Estimates, from a fitted model

# ML-estimated bandgap [eV]; ML-estimated indentation hardness [HV]
Ca2O4Ti | 3.87 712
Mg0.99Co0.01O | 6.34 915
RuSe1.95O0.05 | 0.88 1179
Ag2Se4TeW2 | 0.68 216
BaNi0.25Co0.75SO | 1.29 385
CuISe | 1.69 136
Na4P4Se12Si | 2.34 119
FeAs(SeO3)3 | 2.77 422
RbS8V5 | 0.33 429
In0.9Ga0.1Te | 0.55 124
Tl0.1In4Cu1.9Te7 | 0.97 172
Cd0.96Sr0.04Te | 1.58 67
Eu2CoGe2S6O | 2.01 306
Y0.9506Bi0.0294GaO3 | 4.64 1231
RbSc0.92Sm0.08S2O6 | 5.38 336
Ge0.76Sn0.24Te | 0.52 99
KDy3Er2S8 | 2.25 348
Pr0.2La0.8Br3 | 5.09 83
CuGa0.23In0.77Se2 | 1.12 242
CsO4SbSr | 3.88 346
NiCr0.38Mo0.62O4 | 1.64 608
O9Pb2Si2Y2 | 3.95 597
CdO0.76F0.24 | 2.85 382
Se3Tb2 | 1.77 292